Estimates, from a fitted model

For each compound: ML-estimated average volume per atom [Å³ per atom]; ML-estimated formation enthalpy [eV/at.]; ML-estimated Debye temperature [K]
VSnS 18.14 -0.68 305
ordered Ba0.5Ca0.5F2 16.40 -4.2 351
MnNa2NiSe4 22.3 -0.76 204
Pd3Pt2 14.83 -0.02 265
ErRhTe 21.9 -1.2 253
Cd12N5 17.28 0.24 225
HgS0.8Se0.2 25.4 -0.23 153
EuKMo2O8 15.12 -2.5 308
CeSb2Zn2 25.7 -0.59 215
B3Br12Pr 31.1 -1.0 123
B10Co29Ge4Y3 10.85 -0.35 473
BrC16Cl13P2S11 21.3 -0.05 173
As2CaSn2 25.8 -0.54 247
CaN3O6Tl 13.84 -0.9 250
AlSe8V4 19.73 -0.9 295
Ba2O5Y2 17.55 -3.5 357
F6NNa3O3Si 12.49 -2.4 342
H2KO9V3 12.78 -2.1 345
GaH2LiO3 9.23 -1.8 483
La0.08InB0.92P2H5NO9 10.14 -1.8 420
As9Ca9Mg4 25.4 -1.2 326
CdNb2O6 (P4_2/mnm) 12.19 -2.6 443
Cl5H4K2NO3Sn 18.32 -1.3 201
AlO6PrTe 12.53 -2.7 490